Surrogate-model predictions for known or invented materials (not calculations)

| Formula | Space group | Functional | Result |
|---|---|---|---|
| Ba2TaIn2AsO10 | Cmmm | ML-r2SCAN+rVV10 | hole mass 2.1 m_e |
| V2O5 | C2/c | ML-r²SCAN | mean linear thermal expansion at 300 K 9 ppm/K |